Machine-learning estimates, not calculations

crystal & method & remark & result \\
\hline
Pt2B(0001) on a BaAg5(0001) substrate & estimated r²SCAN+rVV10 & - & work of interfacial separation 2.8 J m⁻² \\
ThNi2(10-10) on a ZrC(100) substrate & estimated r²SCAN+rVV10 & - & work of interfacial separation 3.08 J m⁻² \\
NbC(100) on a tetragonal YSi2(001) substrate & estimated r²SCAN+rVV10 & - & work of interfacial separation 1.34 J m⁻² \\
Ag(110) on a SrF2(111) substrate & estimated r²SCAN+rVV10 & this method failed a lab check: work of separation & work of interfacial separation 0.43 J m⁻² \\
PtTe(0001) on a ZrRh3(100) substrate & estimated r²SCAN+rVV10 & - & work of interfacial separation 2.38 J m⁻² \\
Mo2C(101) on an YSF(0001) substrate & estimated r²SCAN+rVV10 & this method failed a lab check: work of separation & work of interfacial separation 1.26 J m⁻² \\
Li(110)/BaF2(111) & estimated r²SCAN+rVV10 & this method failed a lab check: a work of adhesion's change between two substrates & work of separation (WoS) 0.58 J m⁻² \\
NbGa3(112) on a Ru2Si(010) substrate & estimated r²SCAN+rVV10 & - & work of interfacial separation 3.69 J m⁻² \\
LaSn3(100) on a Ru7B3(10-10) substrate & estimated r²SCAN+rVV10 & - & work of interfacial separation 3.17 J m⁻² \\
Zr2InN(0001) on a Ca3GeO(011) substrate & estimated r²SCAN+rVV10 & this method failed a lab check: work of separation & work of interfacial separation 2.74 J m⁻² \\
Pb(110) on a ScS(100) substrate & estimated r²SCAN+rVV10 & - & work of interfacial separation 0.66 J m⁻² \\
P63mc AlN(11-20) on R-3 ZnPdF6(01-12) & estimated r²SCAN+rVV10 & - & work of interfacial separation 2.59 J m⁻² \\